Surrogate-model predictions

ML-predicted r2SCAN meta-GGA predicts that Ga_i diffusion in wurtzite zinc oxide (q=+1) has a migration barrier of 0.83 eV.

ML-estimated HSE06 hybrid DFT gives Au migration by the interstitial mechanism in CaF2 (space group Fm-3m) (fluorite-type, charge +1) a migration barrier of 1.03 eV.

surrogate HSE06 hybrid DFT predicts that the vacancy-lithium pair (Vac_W–Li_i) in tungstenite (tungsten disulfide) (space group No. 194) (remark: shallow levels aren't counted) has a (0/−1) level relative to the valence band maximum of 0.24 eV.

ML-estimated r2SCAN meta-GGA predicts that vacancy-mediated niobium diffusion on the gallium sublattice in wurtzite gallium nitride (q=-1) has a migration barrier of 2.72 eV.

estimated HSE06 hybrid DFT predicts that C on O's site next to Sc on Ge's site in rutile GeO2 (space group P42/mnm) has an E_bind for C_O (q = +4) + Sc_Ge (q = -1) -> (C_O–Sc_Ge) (q = +3) (positive = bound) of 2.11 eV.

ML-predicted HSE06 hybrid DFT gives the selenium-fluorine pair (Se_O–F_i) in corundum (alumina) an E_bind for Se_O (q = +1) + F_i (q = 0) -> (Se_O–F_i) (q = +1) (positive = bound) of 1.94 eV.

ML-HSE06 hybrid DFT predicts that the iodine-sodium pair (I_N–Na_i) in h-boron nitride (space group No. 194) (remark: shallow levels aren't counted) has a (+1/−1) level relative to the valence band maximum of 5.08 eV.

ML-HSE06 hybrid DFT gives the phosphorus-vacancy pair (PO–VO) in o-hafnium oxide (space group No. 29) an E_bind for P_O (q = -1) + Vac_O (q = 0) -> (P_O–Vac_O) (q = -1) (positive = bound) of 0.43 eV.

surrogate HSE06 hybrid DFT gives the titanium-nitrogen pair (Ti_C–N_i) in 4H-silicon carbide an E_bind for neutral pair from neutral constituents (positive = bound) of 0.81 eV.

ML-predicted HSE06 hybrid DFT predicts that N_i diffusion in zinc blende cadmium telluride (q=0) has a migration barrier of 0.94 eV.

estimated HSE06 hybrid DFT predicts that C on Ce's site next to Ga on Ce's site in ceria (CeO2) (space group Fm-3m) (remark: shallow levels aren't counted) has a (0/−1) level relative to the valence band maximum of 1.06 eV.

ML-estimated HSE06 hybrid DFT gives the phosphorus-tantalum pair (PO–TaIn) in bixbyite indium oxide an E_bind for P_O (q = -1) + Ta_In (q = +2) -> (P_O–Ta_In) (q = +1) (positive = bound) of 1.11 eV.

surrogate HSE06 hybrid DFT predicts that vacancy-mediated nickel diffusion on the gallium sublattice in zinc blende gallium phosphide (q=0) has a migration barrier of 2.57 eV.

ML-estimated HSE06 hybrid DFT gives the bromine-niobium pair (BrO–NbTi) in anatase titanium dioxide (space group No. 141) an E_bind for neutral pair from neutral constituents (positive = bound) of -0.28 eV.

ML-predicted HSE06 hybrid DFT gives H_i diffusion in rhombohedral lithium tantalate (q=-1) a migration barrier of 0.75 eV.

ML-estimated r2SCAN meta-GGA predicts that As_i diffusion in rhombohedral yttrium oxyfluoride (q=+3) has a migration barrier of 1.54 eV.

ML-HSE06 hybrid DFT gives the copper-strontium pair (CuGa–SrGa) in ZB gallium arsenide an E_bind for Cu_Ga (q = 0) + Sr_Ga (q = 0) -> (Cu_Ga–Sr_Ga) (q = 0) (positive = bound) of 0.55 eV.

ML-HSE06 hybrid DFT gives the indium-chlorine pair (In_Ga–Cl_i) in beta-gallium oxide (space group No. 12) (remark: shallow levels aren't counted) a (0/−1) level relative to the valence band maximum of 3.5 eV.

surrogate r2SCAN meta-GGA gives Hf_i diffusion in zinc blende indium phosphide (q=+1) a migration barrier of 1.46 eV.

ML-predicted HSE06 hybrid DFT predicts that the silver-titanium pair (AgSi–TiSi) in hafnon (hafnium silicate) (remark: shallow levels aren't counted) has a (+1/0) level's depth below the conduction band minimum of 6.56 eV.

surrogate r2SCAN meta-GGA predicts that vacancy-mediated sulfur diffusion on the cobalt sublattice in hcp cobalt has a migration barrier of 0.82 eV.

ML-predicted HSE06 hybrid DFT gives the nitrogen-lithium pair (N_Ge–Li_i) in diamond-cubic germanium an E_bind for neutral pair from neutral constituents (positive = bound) of 1.35 eV.

ML-estimated HSE06 hybrid DFT gives the lanthanum-zinc pair (LaGa–ZnGa) in CuAu-type GaInAs2 (ordered alloy) (remark: shallow levels aren't counted) a (0/−1) level relative to the valence band maximum of 0.09 eV.

surrogate HSE06 hybrid DFT gives the boron-oxygen pair (B_Ga–O_i) in IGZO (space group No. 10) (ordered alloy) (remark: shallow levels aren't counted) a (0/−2) level relative to the valence band maximum of 2.86 eV.

ML-predicted r2SCAN meta-GGA gives vacancy-mediated titanium diffusion on the zinc sublattice in zinc blende ZnSe (q=0) a migration barrier of 1.49 eV.

ML-predicted r2SCAN meta-GGA gives Co migration by the interstitial mechanism in ZrO2 (space group P21/c) (monoclinic, charge +2) a migration barrier of 3.15 eV.

ML-estimated HSE06 hybrid DFT gives the antimony-iron pair (Sb_Si–Fe_i) in β-silicon nitride an E_bind for Sb_Si (q = -1) + Fe_i (q = -1) -> (Sb_Si–Fe_i) (q = -2) (positive = bound) of 1.45 eV.

ML-HSE06 hybrid DFT predicts that Mg on C's site next to interstitial Na in C (space group Fd-3m) (remark: shallow levels aren't counted) has a (+1/0) level relative to the valence band maximum of 1.48 eV.

estimated HSE06 hybrid DFT gives the carbon-vacancy pair (CLa–VO) in hexagonal lanthanum oxide an E_bind for C_La (q = -1) + Vac_O (q = 0) -> (C_La–Vac_O) (q = -1) (positive = bound) of 1.6 eV.

ML-estimated HSE06 hybrid DFT predicts that In on Si's site next to Li on Si's site in Si2N2O (space group Cmc21) (remark: shallow levels aren't counted) has a (−3/−4) level's depth below the conduction band minimum of 2.64 eV.

surrogate HSE06 hybrid DFT gives the hafnium-rhenium pair (HfAl–ReAl) in 2H-aluminum nitride an E_bind for Hf_Al (q = 0) + Re_Al (q = -1) -> (Hf_Al–Re_Al) (q = -1) (positive = bound) of 1.22 eV.

estimated HSE06 hybrid DFT gives the chromium-sodium pair (Cr_i–Na_i) in zinc blende SiGe (space group No. 216) (ordered alloy) an E_bind for E_F at the CBM (positive = bound) of 0.34 eV.